Learned estimates of DFT results for known or invented materials (not simulated directly)

formula; symmetry; theory; remark; result
Ba3 O24 Pd3 Te4 Tm2; P312, #149; ML-r²SCAN; 4f levels left out; predicted E_gap 2.27 eV
Ga1 S3 Sr1; Pbca, #61; ML-r²SCAN; -; high-frequency dielectric constant ε∞ (r2SCAN) 5.00